BaPt₂Fe₅ in No. 71 by ML-r2SCAN meta-GGA → plasmonic figure of merit −ε′/ε″ at 633 nm 0.2
Ca₂ZnPt₄Ge₃ in No. 156 by ML-r2SCAN meta-GGA → root-mean-square Fermi velocity 5.8 ×10⁵ m/s
LaRuGa₅ in No. 123 by ML-r2SCAN meta-GGA → tensile modulus 135 GPa
Tb(SO4)(OH) in P21/c by ML-r2SCAN meta-GGA → tensile modulus 112 GPa
Ca₂MgIn₂ in No. 127 by ML-r2SCAN meta-GGA → unscreened intraband plasma energy 4.7 eV
PaTaSbSeS2 in P6/m by ML-r²SCAN+rVV10 → C_abs/V of a small sphere in water (400–700 nm) 12 μm²/μm³
C₁₉H₁₆F₄O in No. 2 by ML-r²SCAN+rVV10 shifted to the HSE06 gap → lowest photon energy with direct absorption coefficient α_dir ≥ 1 μm⁻¹ 3.7 eV
HfCr₂Ag₄Ru₆ in No. 5 by ML-r2SCAN meta-GGA → root-mean-square Fermi velocity 3.0 ×10⁵ m/s
Zr₇BiSb₇TeO₃₂ in No. 12, at 300 K by ML-r2SCAN meta-GGA → median heat-carrier lifetime 8 ps
Al₂Cu₂AgPd in No. 2 by ML-r2SCAN meta-GGA → Im ε_inter at ħω = 0.75 eV 36
MgGa₄O₈ in No. 166 by ML-HSE06 hybrid DFT → magnetization M 0.03 μB per atom
Cd₂PtF₈ in No. 12 by ML-r²SCAN+U → mdh* 10 m0